ML estimates for real and hypothetical materials:

crystal; space group; method; hole mass [m_e]
C19H17ClO2; P-1, No. 2; ML-r²SCAN; 10.7
calcium gallium sulfide; Fddd, No. 70; ML-r²SCAN; 0.99
Ca4Ag2O7; P21/c; ML-r²SCAN+U; 3.4
Ti-Ni-In-Bi compound Ti2Ni2InBi; I-42d, No. 122; ML-r²SCAN; 1.37
Bi2Te2O9; P21/c, No. 14; ML-r²SCAN; 4.3
C16H18Cs2Se4O12V2; P-1; ML-r²SCAN+rVV10; 12.2
C20Ag18N2O2S2; P-1, No. 2; ML-r²SCAN+rVV10; 0.79
C6H4BrNO2Tl; C2/c, No. 15; ML-r²SCAN+rVV10; 4.3
SrGeSe2; C2/c, No. 15; ML-r²SCAN+rVV10; 0.86
CaMgGaTaO6; Pc, No. 7; ML-r²SCAN; 5.3
BaLi2Ca3As2P4; Aea2; ML-r²SCAN; 0.54
Sc2NCl3; C2/m; ML-r²SCAN; 2.25